## amorphous Si11Sb15Te47S27
ML-DFT-HSE06 results
remark: a learned potential made the glass
estimated gap without tail states: 1.63 eV

## amorphous 61.3SrO·15.6Al2O3·23.1TeO2
ML-DFT-r2SCAN results
remark: a learned potential made the glass
estimated gap with tail states: 3.23 eV

## amorphous 52.9SiO2·24.3Ta2O5·22.8Al2O3
ML-DFT-HSE06 results
remark: a learned potential made the glass
estimated gap with tail states: 4.92 eV

## amorphous Sc49Si38Ta13 oxide
ML-DFT-HSE06 results
remark: a learned potential made the glass
estimated gap with tail states: 5.31 eV

## amorphous Sb47Mg38Ta15 oxynitride with 36% N
ML-DFT-HSE06 results
remark: a learned potential made the glass
estimated gap with tail states: 3.01 eV

## amorphous 71Al2O3·20Y2O3·9Ta2O5
ML-DFT-r2SCAN results
remark: a learned potential made the glass
estimated gap with tail states: 4.15 eV

## amorphous Ga6Ge22As30Te42
ML-DFT-HSE06 results
remark: a learned potential made the glass
estimated gap without tail states: 1.40 eV

## amorphous Si21Te14Se65
ML-DFT-HSE06 results
remark: a learned potential made the glass
estimated gap without tail states: 2.23 eV

## amorphous As31Sb9Ge9Se43Te8
ML-DFT-HSE06 results
remark: a learned potential made the glass
estimated gap without tail states: 1.93 eV

## amorphous 28Y2O3·40MgO·26.7SiO2·5.3Sc2O3
ML-DFT-HSE06 results
remark: a learned potential made the glass
estimated gap with tail states: 5.21 eV

## amorphous 32.7La2O3·63.9SiO2·3.4Ta2O5
ML-DFT-HSE06 results
remark: a learned potential made the glass
estimated gap with tail states: 5.64 eV

## amorphous Si60Al40 oxynitride with 27% N
ML-DFT-r2SCAN results
remark: a learned potential made the glass
estimated gap with tail states: 3.70 eV

## amorphous As10Se90
ML-DFT-HSE06 results
remark: a learned potential made the glass
estimated gap without tail states: 2.18 eV

## amorphous Ga36Ge18Te13Se33
ML-r2SCAN+D3 results
remark: a learned potential made the glass
estimated gap without tail states: 1.61 eV

## amorphous Sb7Se66Te27
ML-DFT-HSE06 results
remark: a learned potential made the glass
estimated gap without tail states: 1.47 eV

## amorphous Ga48Ta29Al23 oxide
ML-DFT-HSE06 results
remark: a learned potential made the glass
estimated gap with tail states: 4.81 eV

## amorphous 43.9Ga2O3·56.1TiO2
ML-DFT-HSE06 results
remark: a learned potential made the glass
estimated gap with tail states: 4.24 eV

## amorphous 30.2La2O3·56.1SiO2·13.7Al2O3
ML-DFT-HSE06 results
remark: a learned potential made the glass
estimated gap with tail states: 5.64 eV

## amorphous Si0.81Sr0.19O1.164N0.431
ML-DFT-r2SCAN results
remark: a learned potential made the glass
estimated gap with tail states: 3.49 eV

## amorphous As66Mg34 oxynitride with 40% N
ML-DFT-HSE06 results
remark: a learned potential made the glass
estimated gap with tail states: 3.42 eV

## amorphous Si88Y9Ti3 oxynitride with 28% N
ML-DFT-HSE06 results
remark: a learned potential made the glass
estimated gap with tail states: 3.77 eV

## amorphous Si0.79La0.11Mg0.1O0.961N0.589
ML-DFT-HSE06 results
remark: a learned potential made the glass
estimated gap with tail states: 4.40 eV

## amorphous Si0.6Al0.4O0.919N0.587
ML-DFT-HSE06 results
remark: a learned potential made the glass
estimated gap with tail states: 4.46 eV

## amorphous Al8Sb4Te18Se8S62
ML-r2SCAN+D3 results
remark: a learned potential made the glass
estimated gap without tail states: 1.31 eV

## amorphous Ba0.69Sr0.31O0.885N0.077
ML-DFT-r2SCAN results
remark: a learned potential made the glass
estimated gap with tail states: 1.99 eV

## amorphous As17Te14S69
ML-DFT-HSE06 results
remark: a learned potential made the glass
estimated gap without tail states: 2.19 eV

## amorphous As90Al10 oxide
ML-DFT-HSE06 results
remark: a learned potential made the glass
estimated gap with tail states: 4.45 eV

## amorphous Si0.85Sr0.15O1.023N0.551
ML-DFT-HSE06 results
remark: a learned potential made the glass
estimated gap with tail states: 4.34 eV

## amorphous As24Sb21Te55
ML-DFT-HSE06 results
remark: a learned potential made the glass
estimated gap without tail states: 1.25 eV

## amorphous 59.1SiO2·25.8Al2O3·15.1MgO
ML-DFT-HSE06 results
remark: a learned potential made the glass
estimated gap with tail states: 5.54 eV

## amorphous Te11Si89
ML-DFT-HSE06 results
remark: a learned potential made the glass
estimated gap without tail states: 1.88 eV

## amorphous 98SiO2·2Sc2O3
ML-DFT-HSE06 results
remark: a learned potential made the glass
estimated gap with tail states: 6.26 eV